Approximate values from a learned model for possibly hypothetical materials (not calculations):

We ran ML-DFT (r2SCAN) on Ag3Zn7Ga (P3m1) and found that its Pugh ratio (K/G) is 3.98. We ran ML-DFT (r2SCAN) on RbO3 (I4/mcm, tetragonal) and found that its Pugh ratio (K/G) is 2.12. We ran ML-DFT (r2SCAN) on Tb3Tl5 (Cmcm) and found that its Pugh ratio (K/G) is 2.61. We ran ML-r²SCAN+rVV10 on CeSrSe (P4/nmm) and found that its Pugh ratio (K/G) is 1.54. When AlNiCrHf (F-43m, cubic) is calculated with ML-DFT (r2SCAN), the Pugh ratio (K/G) is 1.76. When La3TaO2 (Immm) is calculated with ML-DFT (r2SCAN), the Pugh ratio (K/G) is 2.25. When ZrCdCa2S5 (Cmc21, orthorhombic) is calculated with ML-DFT (r2SCAN), the Pugh ratio (K/G) is 1.86. When PdNi4Cu24Co7 (P-6m2, hexagonal) is calculated with ML-DFT (r2SCAN), the Pugh ratio (K/G) is 2.72.